Values estimated by a neural network for possibly hypothetical materials (not first-principles results).

monoclinic Sr₂Si₃O₈ (space group P2₁)
functional: ML-DFT (r2SCAN)
electronic permittivity: 2.60

Zn0.0625Cd0.9375Se/AlAs0.5Sb0.5 on InP(001)
functional: ML-HSE06+SOC
remark: this method failed a lab check
electron barrier from the first layer into the second: 1.08 eV

cubic ScTiRhIr (space group F-43m)
functional: ML-DFT (r2SCAN)
plasma frequency: 4.88 eV

a-Ca₀.₄₆Ta₀.₃₁Co₀.₂₃
functional: ML-DFT (r2SCAN)
remark: a learned potential made the glass
density: 5.45 g/cm³

TaN in contact with AlGaN₂ (000-1)
functional: ML-r2SCAN with HSE06 band edges
remark: this method failed a lab check
electron barrier: 1.88 eV

amorphous Zn41Sn40La19 oxide
functional: ML-r2SCAN+rVV10
remark: a learned potential made the glass
density: 6.26 g/cm³

beta-tungsten, barium dissolved at low concentration
functional: ML-DFT (r2SCAN)
heat of solution from its element: 7.35 eV

hexagonal Y₃Te₅ (space group P6₃/mcm)
functional: ML-r2SCAN+rVV10
predicted band gap: 0.00 eV

Ge–In₀.₀₆₂₅Ga₀.₉₃₇₅P₀.₃₁₂₅Sb₀.₆₈₇₅ heterointerface grown on Si₀.₅Ge₀.₅(001)
functional: ML-HSE06+SOC
remark: this method failed a lab check
electron barrier from the first layer into the second: 0.01 eV

rhombohedral Ga₅C₃Sb (space group R-3c)
functional: ML-DFT (r2SCAN)
mean linear thermal expansion at 300 K: 8.2 ppm/K

AlGaN₂ (010) [wurtzite (10-10)] covered by WC (10-11)
functional: ML-r2SCAN+rVV10 with HSE06 band edges
remark: this method failed a lab check
electron barrier: 1.75 eV

Cs4K3Ag2Sn3Sb5 (space group P1)
functional: ML-r2SCAN+rVV10
electron effective mass: 0.82 m_e

Cs4Al5Ge3H12N13O42 (space group Imm2)
functional: ML-DFT (r2SCAN)
static dielectric constant: 5.40

Y3InC (space group Pnma)
functional: ML-DFT (r2SCAN)
plasma frequency: 0.70 eV

rhombohedral Ac₃PS₃ (space group R3c), neutral vacancy on the sulfur sublattice, S-rich
functional: ML-DFT (r2SCAN)
formation energy: 4.76 eV

tetragonal Y₅Mg₅AlInIr₈ (space group P4/mmm)
functional: ML-DFT (r2SCAN)
plasma frequency: 3.78 eV

β-(Al₀.₇₅Ga₀.₂₅)₂O₃–β-AlGaO₃ heterointerface grown on β-Al₀.₅Ga₁.₅O₃(−201)
functional: an ML model of a dielectric-dependent hybrid+SOC
remark: this method failed a lab check
hole barrier from the first layer into the second: -0.18 eV

crystalline PdRu on amorphous HfO2
functional: ML-DFT (r2SCAN)
remark: a learned potential made the glass; this method failed a lab check
effective work function: 4.81 eV

Pr3Ga4Zn4 (space group Immm)
functional: ML-DFT (r2SCAN)
shear modulus: 52 GPa

amorphous Hf₀.₇Ti₀.₃O₂/Si interface
functional: ML-r2SCAN with hybrid band edges
remark: a learned potential made the glass; this method failed a lab check
electron barrier: 0.80 eV

rhombohedral Mg₈AlV₄Ga₃O₂₄ (space group R3)
functional: ML-DFT (r2SCAN)
remark: without LO-TO splitting
highest zone-center phonon: 847 cm-1

Tl(0001) on Al2O3(01−12) (corundum structure)
functional: ML-r2SCAN+rVV10 with HSE06 band edges
electron barrier: 3.73 eV

hexagonal Ba₃MoN₃ (space group P6₃/m)
functional: ML-DFT (r2SCAN)
bulk modulus: 41.6 GPa

non-crystalline P₀.₅₄Ge₀.₃₆Te₀.₁
functional: ML-DFT (r2SCAN)
remark: a learned potential made the glass
static dielectric constant: 20.1

orthorhombic ZnScON (space group Pca2₁), (010)-oriented surface, from the bulk band edges
functional: ML-hybrid DFT (HSE06)
ionization potential: 5.86 eV

Hf3PdSb7 (space group Pnma), (113) surface
functional: ML-DFT (r2SCAN)
work function: 4.46 eV

tetragonal La₂HgO₂ (space group I4/mmm), (001)-oriented surface
functional: ML-DFT (r2SCAN)
work function: 4.06 eV

GaTe (2L)
functional: ML-r2SCAN+rVV10
remark: this method failed a lab check
work of separation: 0.232 J/m²

amorphous Ge27Te41Se32
functional: ML-r2SCAN+rVV10
remark: a learned potential made the glass
density: 4.88 g/cm³

bilayer MnSnTe3
functional: ML-r2SCAN+rVV10
remark: this method failed a lab check
work of separation: 0.372 J/m²

CdIn35Al3N39 (space group R3)
functional: ML-DFT (r2SCAN)
predicted band gap: 0.00 eV

cubic Rb₂KAlCl₆ (space group Fm-3m)
functional: ML-r2SCAN+rVV10
formation energy: -2.17 eV/atom